Estimates for ideal, clean interfaces

{"compound": "Imm2 Cu2SnTe3(010) on Cmcm NiB(010)", "method": "estimated r2SCAN+rVV10", "W_sep [J m-2]": 1.16}
{"compound": "Pm-3m TmMg(110) on R-3m RbLuO2(10-14)", "method": "estimated r2SCAN+rVV10", "remark": "this method failed a lab check: work of separation", "W_sep [J m-2]": 1.15}
{"compound": "body-centered tetragonal indium(101) grown on cubic lanthanum dihydride (110)", "method": "estimated r2SCAN+rVV10", "W_sep [J m-2]": 1.3}
{"compound": "hexagonal praseodymium bromide (11-20) grown on orthorhombic aluminum tantalate (010)", "method": "estimated r2SCAN+rVV10", "W_sep [J m-2]": 0.27}
{"compound": "I41/amd Sn(100) on Fm-3m Li2Se(110)", "method": "estimated r2SCAN+rVV10", "remark": "this method failed a lab check: work of separation", "W_sep [J m-2]": 0.51}
{"compound": "CaCu5-type YCo5(0001) grown on tetragonal Ta5Ge3(110)", "method": "estimated r2SCAN+rVV10", "W_sep [J m-2]": 4.58}
{"compound": "fcc copper(100) grown on zircon-type hafnium silicate (101)", "method": "estimated r2SCAN+rVV10", "remark": "this method failed a lab check: work of separation", "W_sep [J m-2]": 1.16}
{"compound": "hexagonal titanium(0001) grown on trigonal discandium carbide (10-10)", "method": "estimated r2SCAN+rVV10", "W_sep [J m-2]": 2.82}
{"compound": "orthorhombic titanium monosilicide (001) grown on hexagonal LaCu2(0001)", "method": "estimated r2SCAN+rVV10", "W_sep [J m-2]": 2.91}
{"compound": "orthorhombic copper germanide (001) grown on orthorhombic YGe3(001)", "method": "estimated r2SCAN+rVV10", "W_sep [J m-2]": 1.93}
{"compound": "Fm-3m TaN(100) on Fm-3m NdTe(100)", "method": "estimated r2SCAN+rVV10", "W_sep [J m-2]": 1.47}
{"compound": "hexagonal titanium monoselenide (10-10) grown on silica(100) (P41212)", "method": "estimated r2SCAN+rVV10", "remark": "this method failed a lab check: work of separation", "W_sep [J m-2]": 2.06}
{"compound": "tetragonal titanium aluminide (110) grown on C15 YNi2(100)", "method": "estimated r2SCAN+rVV10", "W_sep [J m-2]": 3.19}
{"compound": "cubic indium oxide (100) grown on rhombohedral magnesium cyanamide (01-12)", "method": "estimated r2SCAN+rVV10", "W_sep [J m-2]": 0.92}
{"compound": "C2/m TaSb2(20-1) on Fd-3m YRh2(110)", "method": "estimated r2SCAN+rVV10", "W_sep [J m-2]": 2.97}
{"compound": "R-3m RbTbSe2(10-14) on R-3 ZnPdF6(0001)", "method": "estimated r2SCAN+rVV10", "W_sep [J m-2]": 1.24}